Machine-learning estimates, not calculations

gallium nitride (GaN), Cr(i)-Ge(Ga) complex; ML-HSE06 hybrid DFT (remark: shallow levels aren't counted); (4+/3+) transition level above the valence band: 0.09 eV
monoclinic HfO2, Li(i)-Y(Hf) complex; ML-HSE06 hybrid DFT (remark: shallow levels aren't counted); (-/2-) double acceptor level above the valence band: 5.6 eV
α-quartz O2Si, Li(i)-C(O) complex; estimated HSE06 hybrid DFT (remark: shallow levels aren't counted); (+/0) donor level above the valence band: 3.28 eV
3C-SiC (F-43m), Au on C's site next to interstitial H; ML-estimated HSE06 hybrid DFT (remark: shallow levels aren't counted); (-/2-) double acceptor level above the valence band: 1.96 eV